Surrogate-model predictions

| Compound | Theory | Remark | Work of separation [J/m²] |
|---|---|---|---|
| Fm-3m YN(100) on Pnnm RuSb2(101) | ML-r²SCAN+rVV10 | - | 1.27 |
| TiSi$_{2}$ (010) [Fddd]/MgAg (100) [Pm$\bar{3}$m] | ML-r²SCAN+rVV10 | - | 2 |
| MnAs (10$\bar{1}$1) [P6$_{3}$/mmc]/TmMg (110) [Pm$\bar{3}$m] | ML-r²SCAN+rVV10 | - | 2.55 |
| Ir (100) [Fm$\bar{3}$m]/ThRh$_{3}$ (100) [Pm$\bar{3}$m] | ML-r²SCAN+rVV10 | - | 5.34 |
| V (110) on Si-terminated Ti$_{3}$SiC$_{2}$ (0001) (312 MAX type) | ML-r²SCAN+rVV10 | this method has passed no lab check, and failed one on pairs that react | 4.97 |
| NiF$_{2}$ (110) [P4$_{2}$/mnm]/ZrS$_{3}$ (001) [P2$_{1}$/m] | ML-r²SCAN+rVV10 | - | 0.24 |
| Fm-3m Al(111) on Pnma LaInO3(110) | ML-r²SCAN+rVV10 | this method failed a lab check: work of separation | 1.66 |
| Bi$_{2}$Te$_{3}$ (0001) [R$\bar{3}$m]/K$_{3}$As (0001) [P6$_{3}$/mmc] | ML-r²SCAN+rVV10 | - | 0.44 |
| Sc$_{5}$Ge$_{3}$ (10$\bar{1}$1) [P6$_{3}$/mcm]/Ag$_{2}$BaSnS$_{4}$ (001) [I222] | ML-r²SCAN+rVV10 | this method failed a lab check: work of separation | 1.83 |
| InGaSb$_{2}$ (100) [P$\bar{4}$m2] [zincblende (110)]/BaBiO$_{3}$ (010) [C2/m] | ML-r²SCAN+rVV10 | - | 1.35 |
| Co (0001) [P6$_{3}$/mmc]/PtSb (10$\bar{1}$1) [P6$_{3}$/mmc] | ML-r²SCAN+rVV10 | - | 2.9 |
| Ni (111) on BaSO$_{4}$ (100) (baryte type) | ML-r²SCAN+rVV10 | this method failed a lab check: a work of adhesion's change between two substrates | 0.64 |